# ML estimates for materials that may not exist (not first-principles results)

Ca(111)/AlPO4(10−12) (berlinite type) stack by ML-r2SCAN+rVV10 (remark: this method failed a lab check) → work of separation 1.31 J/m²
K2S(111) (Fm-3m) grown on MgO(100) (Fm-3m) by ML-r2SCAN+rVV10 with HSE06 band edges → valence offset (film less substrate) 1.60 eV
BaBe2As2 (space group I4/mmm, no. 139) by ML-r2SCAN → hole mass 0.39 m_e
CaO(100) (Fm-3m)/Ca2Ge(001) (Pnma) interface by ML-r2SCAN+rVV10 (remark: this method failed a lab check) → work of separation 0.69 J/m²